{"formula": "La2Cr4Sn3Ge", "sg": "P-4m2, No. 115", "xc": "ML-r²SCAN", "imaginary dielectric function ε_2 (interband only) at 1.5 eV": 19}
{"formula": "BaGeS2", "sg": "Pmc21, No. 26", "xc": "ML-HSE", "double refraction": 0.43}